ML estimates (not first-principles results):

ML-r2SCAN meta-GGA predicts that the (010) surface of Tl3TaSe4 (Pnma) has an IP of 5.38 eV.

ML-HSE06 hybrid DFT predicts that Ba2O(O2) (I41/amd) has an estimated E_gap of 3.38 eV.

an ML model of the study of a defect (r²SCAN+rVV10, against HSE06's band edges) gives the Mg_i defect in Sn3O4H4 (P-4m2) (remark: further charges may be stable) a defect formation energy E_f (E_F at midgap, most favorable chemical potentials) of 2.82 eV.

ML-HSE06 + spin-orbit coupling gives the ZnTe/In0.1875Al0.8125As0.375Sb0.625 heterojunction on a (001) InAs0.75Sb0.25 substrate (remark: this method failed a lab check) a conduction band discontinuity ΔE_c (positive if higher in the second layer) of -0.23 eV.

ML-r²SCAN+rVV10 predicts that Pd(111)/Re-terminated ReB2(0001) (rhenium diboride type) (remark: this method failed a lab check) has an interfacial work of separation of 5.00 J/m2.

ML-r²SCAN+rVV10 with HSE06 band edges predicts that monolayer SnO on Cu(111) (remark: this method failed a lab check) has an n-type SBH of 1.47 eV.

ML-r²SCAN+rVV10 gives Cu2ZnGeS4(001) on top of BeSe(100) (remark: this method failed a lab check) an interfacial work of separation of 1.29 J/m2.

ML-HSE06 hybrid DFT predicts that Cl on O's site in NbO2 (I41/a) (remark: further charges may be stable) has a charge-state transition level (+/0) referenced to the VBM of 1.15 eV.

ML-r²SCAN+rVV10 gives bilayer TaF4 (remark: this method failed a lab check) a work of adhesion of 0.444 J/m2.

ML-r2SCAN meta-GGA predicts that glassy 68HfO2·17ZrO2·15SrO (remark: a learned potential made the glass) has an ε(0) of 18.5.

ML-r²SCAN+U predicts that a (100) slab of hureaulite (Mn5(HPO4)2(PO4)2·4H2O) has a surface energy γ of 0.45 J/m2.

ML-r²SCAN+U gives Cr2MnBaO8 (C2/m) an effective hole mass of 4.9 mₑ.

ML-r²SCAN with HSE06 band edges predicts that the O_P defect in SnBeAsP (I2_12_12_1) (under the most favorable growth conditions for the defect) (remark: further charges may be stable) has a defect formation energy at mid-gap of 3.22 eV.

ML-r²SCAN+rVV10 with HSE06 band edges predicts that P4/nmm PrSF(001) on I41/amd LuPO4(110) (remark: 4f levels left out) has a valence band discontinuity ΔE_v (positive if higher in the film) of 2.32 eV.

ML-r2SCAN meta-GGA predicts that crystalline TiPbN2 on amorphous HfO2 (remark: a learned potential made the glass) has a work of adhesion W_ad for rigid separation of 1.51 J/m2.

ML-r²SCAN+rVV10 predicts that MoSSe monolayer (S side down) supported on Al(100) has a work of adhesion W_adh for rigid separation of 0.49 J/m2.

ML-r²SCAN+rVV10 with HSE06 band edges gives a HfW2(110)/Ba4Sb2O(001) stack (remark: this method failed a lab check) an n-type SBH of 0.05 eV.

an ML model of a dielectric-dependent hybrid + spin-orbit coupling gives K0.5Na0.5NbO3/SrTiO3 on K0.5Ag0.5Ta0.25Nb0.75O3(001) (remark: this method failed a lab check) a valence band discontinuity ΔE_v (positive if higher in the first layer) of -0.20 eV.

ML-r²SCAN+rVV10 with HSE06 band edges predicts that Cr(110)/LaGaO3(010) (orthorhombic perovskite type) has an n-type SBH of 2.02 eV.

ML-r2SCAN meta-GGA gives the (102) InTlRb2Se4 surface (I-42m) a surface energy γ of 0.27 J/m2.

an ML model of a learned potential predicts that amorphous As59Ta23Al18 oxide has a mass per unit volume of 4.28 g/cm³.

ML-r²SCAN+rVV10 gives Pb2Al (I4/mmm) an enthalpy of formation of 0.16 eV per atom.

ML-r²SCAN with HSE06 band edges gives the Fe_Zn defect in Zn3SeS2 (Cc) (remark: further charges may be stable) a charge-state transition level (0/-) referenced to the VBM of 2.79 eV.

an ML model of a dielectric-dependent hybrid + spin-orbit coupling gives the β-(AlxIn1−x)2O3 (x = 0.75)/β-Al0.25In0.5Ga1.25O3 heterojunction on a (−201) β-AlGaO3 substrate (remark: this method failed a lab check) a conduction band discontinuity ΔE_c (positive if higher in the second layer) of -1.04 eV.